Surrogate-model predictions

Crystal & Space group & Case & Method & Migration energy [eV] \\
\hline
HfO2 & P21/c & Si migration by the interstitial mechanism, monoclinic, charge -2 & ML-estimated r2SCAN & 1.96 \\